# Properties predicted by machine learning for real and hypothetical materials

MgTe0.125S0.875/Al0.875In0.125P heterostructure on a (110) Ge substrate | ML-HSE06 + SOC (remark: this method failed a lab check) | conduction band lineup (second layer measured from the first layer) -0.41 eV
In0.3125Ga0.6875As0.375Sb0.625/Ga0.5In0.5As heterostructure on a (110) InP substrate | ML-HSE06 + SOC (remark: this method failed a lab check) | conduction band lineup (second layer measured from the first layer) -0.46 eV
Ge/Ge0.0625Si0.9375 heterostructure on a (110) Ge substrate | ML-HSE06 + SOC (remark: this method failed a lab check) | conduction band lineup (second layer measured from the first layer) -0.42 eV
Al0.8125In0.1875Sb/AlSb0.6875As0.3125 heterostructure on a (001) GaSb substrate | ML-HSE06 + SOC (remark: this method failed a lab check) | conduction band lineup (second layer measured from the first layer) -0.21 eV